1. V2C(010)/ScAlN2(110) [wurtzite (10-10)] stack: ML-r2SCAN+rVV10 with HSE06 band edges (remark: this method failed a lab check) Ec − EF at the interface 1.36 eV
2. Fm-3m LaTe(100) on Pm-3m ScF3(100): ML-r2SCAN+rVV10 with HSE06 band edges (remark: this method failed a lab check) Ec − EF at the interface 0.75 eV
3. Pbcn W2C(101) on Pnma Cd2GeAs4(101), fit 3: ML-r2SCAN+rVV10 with HSE06 band edges (remark: this method failed a lab check) Ec − EF at the interface 0.55 eV
4. Hf2Si(211)/AlN(11-20) stack: ML-r2SCAN+rVV10 with HSE06 band edges (remark: this method failed a lab check) Ec − EF at the interface 2.42 eV
5. LaMg2(110)/Bi2O2Te(112) stack: ML-r2SCAN+rVV10 with HSE06 band edges (remark: this method failed a lab check) Ec − EF at the interface -0.59 eV
6. Ti(10-11)/Ca2GeO4(101) stack: ML-r2SCAN+rVV10 with HSE06 band edges (remark: this method failed a lab check) Ec − EF at the interface 0.37 eV
7. Im-3m Ta(110) on R-3m MgAl2Se4(0001): ML-r2SCAN+rVV10 with HSE06 band edges (remark: this method failed a lab check) Ec − EF at the interface 0.26 eV
8. SrNbO3(010)/Si(111) stack: ML-r2SCAN+rVV10 with HSE06 band edges (remark: this method failed a lab check) Ec − EF at the interface 0.58 eV